{"compound": "Pb(111)/BaO-terminated BaSnO₃(001)", "method": "ML-r2SCAN+rVV10 with HSE06 band edges", "Schottky barrier Φn [eV]": -0.13}
{"compound": "Re(0001)/MgCO₃(10−14)", "method": "ML-r2SCAN+rVV10 with HSE06 band edges", "Schottky barrier Φn [eV]": 2.61}
{"compound": "La(111)/AlF₃(01−12)", "method": "ML-r2SCAN+rVV10 with HSE06 band edges", "Schottky barrier Φn [eV]": 2.26}
{"compound": "Co(0001)/SnO₂(100)", "method": "ML-r2SCAN+rVV10 with HSE06 band edges", "Schottky barrier Φn [eV]": -0.24}
{"compound": "RuAl(110) on K-ended KMgF3(001) (cubic perovskite structure)", "method": "ML-r2SCAN+rVV10 with HSE06 band edges", "Schottky barrier Φn [eV]": 4.90}
{"compound": "Ir(001)/MgTiO₃(0001)", "method": "ML-r2SCAN+rVV10 with HSE06 band edges", "Schottky barrier Φn [eV]": 2.65}
{"compound": "Pb(001)/HfGeO₄(112)", "method": "ML-r2SCAN+rVV10 with HSE06 band edges", "Schottky barrier Φn [eV]": 2.91}
{"compound": "Ag(111)/LiF(001)", "method": "ML-r2SCAN+rVV10 with HSE06 band edges", "Schottky barrier Φn [eV]": 6.25}
{"compound": "Mo(110) on CaO(001) (rock salt structure)", "method": "ML-r2SCAN+rVV10 with HSE06 band edges", "Schottky barrier Φn [eV]": 2.03}
{"compound": "Co(0001)/rutile-type TiO₂(101)", "method": "ML-r2SCAN+rVV10 with HSE06 band edges", "Schottky barrier Φn [eV]": 0.54}
{"compound": "Cu₃Au(111)/Al-terminated LiAlO₂(101)", "method": "ML-r2SCAN+rVV10 with HSE06 band edges", "Schottky barrier Φn [eV]": 3.36}
{"compound": "Bi(0001) on ScN(001) (rock salt structure)", "method": "ML-r2SCAN+rVV10 with HSE06 band edges", "Schottky barrier Φn [eV]": 0.30}
{"compound": "In(101) on Y2O3(110) (bixbyite structure)", "method": "ML-r2SCAN+rVV10 with HSE06 band edges", "Schottky barrier Φn [eV]": 1.92}
{"compound": "Pd(001)/polar orthorhombic hafnia-type HfO₂(210)", "method": "ML-r2SCAN+rVV10 with HSE06 band edges", "Schottky barrier Φn [eV]": 3.30}
{"compound": "Ir(111)/V₂O₅(001)", "method": "ML-r2SCAN+rVV10 with HSE06 band edges", "Schottky barrier Φn [eV]": 0.47}
{"compound": "Rh(111)/Li₂O(111)", "method": "ML-r2SCAN+rVV10 with HSE06 band edges", "Schottky barrier Φn [eV]": 5.14}
{"compound": "Pt(001) on YTaO4(−111) (M′-fergusonite structure)", "method": "ML-r2SCAN+rVV10 with HSE06 band edges", "Schottky barrier Φn [eV]": 2.59}
{"compound": "Sn(100) on Hf-ended SrHfO3(010) (orthorhombic perovskite structure)", "method": "ML-r2SCAN+rVV10 with HSE06 band edges", "Schottky barrier Φn [eV]": 2.28}
{"compound": "Al₃Sc(111)/Ta₂O₅(110)", "method": "ML-r2SCAN+rVV10 with HSE06 band edges", "Schottky barrier Φn [eV]": 0.98}
{"compound": "Os(0001)/rutile-type SiO₂(100)", "method": "ML-r2SCAN+rVV10 with HSE06 band edges", "Schottky barrier Φn [eV]": 3.04}
{"compound": "K(110)/Hf-terminated SrHfO₃(101)", "method": "ML-r2SCAN+rVV10 with HSE06 band edges", "Schottky barrier Φn [eV]": 0.90}
{"compound": "Sc(0001)/BaF₂(111)", "method": "ML-r2SCAN+rVV10 with HSE06 band edges", "Schottky barrier Φn [eV]": 1.54}
{"compound": "Na(110)/AlF₃(10−10)", "method": "ML-r2SCAN+rVV10 with HSE06 band edges", "Schottky barrier Φn [eV]": 1.83}
{"compound": "Pd(111)/Sc₂O₃(110)", "method": "ML-r2SCAN+rVV10 with HSE06 band edges", "Schottky barrier Φn [eV]": 2.98}